Neural-network predictions for materials that may not exist (not first-principles results)

We ran ML-r2SCAN+rVV10 on the Ti (0001)/Ti-terminated PbTiO<sub>3</sub> (100) (tetragonal perovskite type) interface (remark: this method failed a lab check) and found that its W<sub>sep</sub> is 3.16 J m⁻².

When the CoAl (110)/LiNbO<sub>3</sub> (11−20) (lithium niobate type) interface is calculated with ML-r2SCAN+rVV10 (remark: this method failed a lab check), the W<sub>sep</sub> is 1.38 J m⁻².

We ran ML-r2SCAN+rVV10 on the Na (110)/Ti-terminated Ti<sub>3</sub>AlC<sub>2</sub> (0001) (312 MAX type) interface (remark: this method failed a lab check) and found that its W<sub>sep</sub> is 1.39 J m⁻².

When the Ir (111)/HfC (001) (rock salt type) interface is calculated with ML-r2SCAN+rVV10 (remark: this method failed a lab check), the W<sub>sep</sub> is 3.53 J m⁻².

When the Zr (0001)/NaCl (001) (rock salt type) interface is calculated with ML-r2SCAN+rVV10 (remark: this method failed a lab check), the W<sub>sep</sub> is 0.53 J m⁻².

We ran ML-r2SCAN+rVV10 on the Li (110)/La<sub>2</sub>SiO<sub>5</sub> (100) (X1 oxyorthosilicate type) interface (remark: this method failed a lab check) and found that its W<sub>sep</sub> is 1.06 J m⁻².

When the Tl (0001)/YVO<sub>4</sub> (100) (zircon type) interface is calculated with ML-r2SCAN+rVV10 (remark: this method failed a lab check), the W<sub>sep</sub> is 0.45 J m⁻².

When the Sr (001)/TaC (110) (rock salt type) interface is calculated with ML-r2SCAN+rVV10 (remark: this method failed a lab check), the W<sub>sep</sub> is 2.57 J m⁻².